{"formula": "Fd-3m Si(111) on Ibam SiSe2(100)", "xc": "ML-r2SCAN+rVV10 with HSE06 band edges", "conduction band offset of Si with respect to SiSe₂ [eV]": -0.18}
{"formula": "P3̄m1 calcium magnesium nitride (0001)/P4₁2₁2 tellurium dioxide (110)", "xc": "ML-r2SCAN+rVV10 with HSE06 band edges", "conduction band offset of CaMg₂N₂ with respect to TeO₂ [eV]": 0.84}